Estimates from a network trained on simulations for materials that may not exist (not first-principles results):

ML-r²SCAN with HSE06 band edges run on Pd₃Nb₂Se₈ in Pbam, point defect As_Se (remark: further charges may be stable) finished: transition level below conduction band (0/-1) = 0.6 eV
ML-HSE06 run on ScYO₃ in Ia-3, point defect N_O (remark: further charges may be stable) finished: transition level below conduction band (0/-1) = 3.4 eV
ML-DD-RSH-CAM run on MgBa₂As₂ in Ibam, point defect Sn_As (remark: further charges may be stable) finished: transition level below conduction band (0/-1) = 0.7 eV
ML-r²SCAN+rVV10 with HSE06 band edges run on ordered In₀.₇₅Al₀.₂₅Sb in P-43m, point defect Fe_Sb (remark: further charges may be stable) finished: transition level below conduction band (0/-1) = 0.7 eV